A fitted model's guesses.

ML-r2SCAN+rVV10 with HSE06 band edges run on Pt(100)–1L-PdSe2 interface (remark: this method failed a lab check) finished: Schottky barrier Φ_n = 0.96 eV